Rough figures, taken from calculations and perturbed at random.

For Ge<sub>i</sub> migration in BeO (No. 186, wurtzite, neutral), we find the approximate HSE06 E<sub>mig</sub> within the (0 0 1) plane to be about 0.78 eV.
Method: approximate r²SCAN+rVV10 with HSE06 band edges; property: conduction-band offset (Mo<sub>0.5</sub>W<sub>0.5</sub>Se<sub>2</sub> minus CdI<sub>2</sub>); structure: the W<sub>0.5</sub>Mo<sub>0.5</sub>Se<sub>2</sub>/CdI<sub>2</sub> vdW heterojunction; value: about 0.11 eV.
When P on Si's site next to Ti on Si's site in 4H-SiC (P63mc) is treated with approximate HSE06, the binding energy E<sub>b</sub> (Fermi level in the middle of the gap, positive if bound) is about 0.0 eV.
Approximate r²SCAN | Cu_i at the Al<sub>0.5</sub>Ga<sub>0.5</sub>As/GaAs(001) heterointerface (0.78×10¹⁴ per cm²) | segregation energy from bulk GaAs | -0.18 eV
Approximate r²SCAN+rVV10 with HSE06 band edges puts the conduction-band offset (In<sub>2</sub>Se<sub>3</sub>-oct minus HfNCl) for the In2Se3-oct/HfNCl vdW heterojunction at about -1.47 eV.
The approximate HSE06 value of the binding energy E<sub>b</sub> (neutral defects, positive if bound) for a pair made of B at the Ga position and Ga on the As site (B<sub>Ga</sub>–Ga<sub>As</sub>) in zinc-blende GaAs (remark: B_Ga–Ga_As can rearrange into a lower defect) is about 0.0 eV.
In the approximate HSE06 description of B on Al's site next to Si on Al's site in wurtzite AlN (P63mc), the binding energy E<sub>b</sub> (Fermi level at the valence band maximum, positive if bound) is about -0.3 eV.
For a vacancy of Be next to a vacancy of Be in wurtzite BeO (P63mc) (remark: v_Be–v_Be(+1) can rearrange into a lower defect; the host may rearrange around v_Be–v_Be(+1); v_Be–v_Be can rearrange into a lower defect), the approximate HSE06 (+/0) charge transition level above the VBM is about 0.93 eV.
This section concerns Ge<sub>0.46875</sub>Si<sub>0.53125</sub>/Si grown on Si(110), whose valence-band offset (Si<sub>0.53125</sub>Ge<sub>0.46875</sub> minus Si) in approximate HSE06 + spin-orbit coupling is 0.63 eV.
When Si<sub>i</sub> migration in Al<sub>2</sub>O<sub>3</sub> (No. 12, θ-phase, +4 charge state) (remark: In r2SCAN a form with the displaced host atom further from the guest, or the host further rearranged, lies up to 0.2 eV below the lowest compact form) is treated with approximate HSE06, the migration barrier E<sub>m</sub> in the [0 1 0] direction is 1.5 eV.
For the metastable (-/2-) charge transition level above the VBM of interstitial F next to interstitial F in α-quartz SiO2 (P3221), approximate HSE06 yields about 3.18 eV.
For a pair made of a vacant Sr site and a H interstitial defect (Va<sub>Sr</sub>–H<sub>i</sub>) in tetragonal SrTiO<sub>3</sub> (remark: sensitive to the host's soft mode; the perfect host can distort, which the reference lacks; the host may rearrange around v_Sr(0)), the binding energy E<sub>b</sub> (neutral defects, positive if bound) at the approximate HSE06 level of theory is about 3.4 eV.
Applied to Tl substituting for Ge or Si at the interface of Ge grown on Si<sub>0.25</sub>Ge<sub>0.75</sub>(001) (1.59×10¹⁴ per cm²) (remark: the alloy is an ordered stand-in), approximate r²SCAN gives the segregation energy from bulk Si<sub>0.25</sub>Ge<sub>0.75</sub> as about -0.05 eV.
For La migration by the interstitial mechanism in Al2O3 (C2/m, θ-phase, charge +3), the approximate HSE06 migration barrier E<sub>m</sub> in the [0 1 0] direction is 1.0 eV.
